Estimated by a model fitted to DFT

compound  theory  work of interfacial separation [J m⁻²]
Pnma CsPbBr3(010) on F-43m AlAs(110)  estimated r²SCAN+rVV10  0.55